Surrogate-model predictions

Cmcm TaB(010)/R-3m KErTe₂(0001) stack / estimated r2SCAN+rVV10 (remark: this method failed a lab check: work of separation) / work of separation 0.54 J m-2
I4/mmm WSi₂(001)/Fm-3m Ni(111) stack / estimated r2SCAN+rVV10 / work of separation 4.43 J m-2
I-4 Ni₃P(110)/Pm-3m BaMoO₃(100) stack / estimated r2SCAN+rVV10 / work of separation 1.82 J m-2
Fm-3m LaSe(100)/Imma Zn₂SnO₄(100) [spinel (110)] stack / estimated r2SCAN+rVV10 (remark: this method failed a lab check: work of separation) / work of separation 2.3 J m-2